Estimates, from a fitted model

# ML-estimated atomic volume [Å³]; ML-estimated formation enthalpy [eV per atom]
B₂LuPd₂ is 13.23 -0.64
K2EuSiS5 is 25.5 -1.5
H8C2EuS2Br2O4 is 14.35 -1.0
CeFeSi₂ is 17.44 -0.67
HfMo₄Na₄O₁₆ is 14.54 -2.3
CaO₅S₂ is 15.25 -2.0
B₂Ba₄N₄Se is 22.7 -1.3
BBaCoEuO₅ is 12.62 -2.8
CrSnTe₃ (R3̄, No. 148) is 28.9 -0.31
C₂KRh is 20.4 0.08
ClH₃NNdO₇ is 11.67 -1.1
H7Al0.2Cr0.8C3NF4O2 is 10.03 -1.1
BiBrFeNdO₄ is 16.13 -2.2
KTa3(TeSe6)2 is 26.5 -0.60
LiZn₂ is 14.98 -0.19
NbP₄ is 16.58 -0.50
K2TbMoP0.15V0.85O8 is 16.56 -2.7
LuNaS₆Sc₂ (P1̄, No. 2) is 21.3 -2.0
B₄LaMo is 11.54 -0.59
C₄Cl₂FeHg₂O₄ (Fdd2, No. 43) is 20.3 -0.68
H₂O₂₂P₄Se₂Sr₇ is 13.64 -2.7
Ba₂Cl₂CrF is 25.6 -2.5
Cd₂Cl₂Sb is 27.4 -0.8
Cu₆PdTe₃.₈₅As₀.₁₅ is 19.47 -0.15